Machine-learning estimates, not calculations

According to ML-estimated r2SCAN+rVV10, hexagonal WC (10-10) with a hexagonal Co (0001) overlayer has a work per unit area to separate the interface into two free surfaces of 4.9 J m⁻².
According to ML-estimated r2SCAN+rVV10, a Be (0001) coating on S-terminated Ti2SC (0001) (211 MAX structure) (remark: this method has passed no lab check, and failed one on pairs that react) has a reversible work per unit area to separate the interface into two free surfaces of 1.5 J m⁻².